Learned estimates of DFT results for materials that may not exist

a-Se₅₃Ge₃₄In₁₃
functional: ML-r²SCAN
remark: a learned potential made the glass
zero-frequency dielectric constant: 21.5

a-Al₂O₃-ZnO-Ga₂O₃ (44 mol% Al₂O₃ and 5.2 mol% Ga₂O₃, balance ZnO)
functional: ML-r²SCAN
remark: a learned potential made the glass
zero-frequency dielectric constant: 9.7

a-Lu₀.₈₄Hf₀.₁₆OxNy (N/(N+O) = 0.16)
functional: ML-r²SCAN
remark: a learned potential made the glass
zero-frequency dielectric constant: 17.5

amorphous Al59Co41 oxynitride with 26% N
functional: ML-r²SCAN
remark: a learned potential made the glass
zero-frequency dielectric constant: 11.2